At the ML-r²SCAN level, palladium containing dissolved lanthanum at 900 kelvin shows a ΔG_seg (bulk → GB) of -0.88 eV.
According to ML-r²SCAN, an YbThSi2O7(11-1) slab (space group C2) has a surface energy γ of 1.09 J m⁻².
According to ML-r2SCAN+rVV10 with HSE06 band edges, BaO(100) contacted by Ti3AlN(100) (remark: this method failed a lab check) has an n-type SBH of 0.04 eV.
According to ML-HSE06, KNiPS4 (space group P4_2/mnm) has a high-frequency relative permittivity of 3.68.
At the ML-r2SCAN+rVV10 level, SrCd5Sb8 (space group P-421c) shows a bulk modulus K of 41.1 GPa.
At the ML-r²SCAN level, an In2IrO6(301) slab (space group P4_2/mnm) shows an E_vac − E_VBM of 6.39 eV.
According to ML-r²SCAN, MgSiGe3N6 (space group P-42_1m) has a bulk modulus K of 187 GPa.
At the ML-r²SCAN level, K2CuVS4 (space group Fddd) shows a high-frequency dielectric constant ε∞ (r2SCAN) of 4.76.